Approximate values from a learned model for real and hypothetical materials (not calculations)

formula & space group & system & method & remark & result \\
\hline
Cu4 Mn4 Ni3 Pt1 S12 & P2$_1$/m, No. 11 & - & ML-r2SCAN+rVV10 & - & predicted band gap 0.00 eV \\
amorphous Ge$_{0.3}$Si$_{0.19}$As$_{0.08}$Te$_{0.43}$ & - & - & ML-r2SCAN with HSE06's shift & a learned potential made the glass; this method failed a lab check & predicted Tauc gap 0.63 eV \\
ordered Hg$_{0.5}$Cd$_{0.5}$Te & P4$_2$/m, No. 84 & point defect As$_{Te}$ & an ML model of the study of a defect (r2SCAN+rVV10, against HSE06's band edges, with one trapped carrier's self-interaction removed) & further charges may be stable & defect's formation energy in mid-gap, under the growth that favours it 0.75 eV \\
Bi5 Se8 & F$\bar{4}$3m, No. 216 & (100)-oriented surface & ML-RPBE & - & adsorption energy of H by RPBE -0.45 eV \\
LiPaO3 & Pm-3m & - & ML-r2SCAN, averaged at 300 K, over all directions & - & mean hole mass 0.84 mₑ \\
Ca1 F8 Li2 Pb1 & I$\bar{4}$, No. 82 & (100)-oriented surface & ML-r2SCAN & - & surface energy 0.51 J/m2 \\
Im-3m Na(111) on P42/nmc ZrO2(001) & - & - & ML-r2SCAN+rVV10 & this method failed a lab check & work of separation 0.66 J/m² \\
Pb(111)/LaGaO$_3$(120) interface & - & - & ML-r2SCAN+rVV10 & this method failed a lab check & work of separation 0.51 J/m² \\
W$_{0.44}$Y$_{0.27}$Si$_{0.11}$B$_{0.18}$ glass & - & - & ML-r2SCAN & a learned potential made the glass & density 9.99 g/cm³ \\
1L MoSSe (Se side down) contacted by Td-MoTe$_2$ & - & - & ML-r2SCAN+rVV10 & - & unrelaxed work of separation 0.27 J/m² \\
Ti$_3$Au on Ga$_2$AsP(110) & - & - & ML-r2SCAN with HSE06 band edges & this method failed a lab check & electron barrier 0.95 eV \\
Pm-3m FeCo(110) on F-43m BeTe(100), fit 2 & - & - & ML-r2SCAN+rVV10 & this method failed a lab check & work of separation 1.85 J/m² \\
Cd1 Mg2 P2 & P4$_2$/nmc, No. 137 & - & ML-r2SCAN & - & bulk modulus 59 GPa \\
Os2 Re1 & Cmcm, No. 63 & - & ML-r2SCAN & - & shear modulus 248 GPa \\
Re(0001)/LiCl(110) interface & - & - & ML-r2SCAN+rVV10 with HSE06 band edges & - & electron barrier 3.65 eV \\
ZrSiSe(001) on a ZnSe(110) substrate & - & - & ML-r2SCAN+rVV10 with HSE06 band edges & this method failed a lab check & electron barrier 1.04 eV \\
Sr3In2P4 & C2/c & Sr on In's site & ML-r2SCAN with HSE06 band edges & further charges may be stable & transition level above valence band (0/-1) 0.15 eV \\
Mg10Ag3Au3 & P-62m & - & ML-r2SCAN & - & predicted band gap 0.00 eV \\
PdNb/a-HfO$_2$ interface & - & - & ML-r2SCAN & a learned potential made the glass & unrelaxed work of separation 2.23 J/m² \\
CuAu(101)/Hf-terminated SrHfO$_3$(101) interface & - & - & ML-r2SCAN+rVV10 with HSE06 band edges & - & electron barrier 2.90 eV \\
amorphous Zn$_{0.53}$Si$_{0.31}$W$_{0.16}$O$_{1.63}$ & - & - & ML-r2SCAN with HSE06's shift & a learned potential made the glass; this method failed a lab check & predicted Tauc gap 4.34 eV \\
Hf$_5$Ge$_3$ on diamond(110) & - & - & ML-r2SCAN with HSE06 band edges & this method failed a lab check & electron barrier 4.30 eV \\
Cs1 Nb2 O5 & Cmmm, No. 65 & (110)-oriented surface & ML-r2SCAN & - & work function 1.90 eV \\
ordered Na$_{0.2}$Li$_{0.8}$Cl & C2/m, No. 12 & (001)-oriented surface & ML-r2SCAN+D4 & - & surface energy 0.26 J/m2 \\